Estimates, from a fitted model

ML-estimated Debye temperature θ_D [K]
BiAsAu2Se2S 147
LiCoP 432
tetragonal SrB3Au (I4mm) 436
BaBi2Pd 169
Sm2Te5S13 201
Mn0.532Cr2.128Rh5B2 397
BaSrCu4 193
Sr2CuTe0.73W0.27O6 398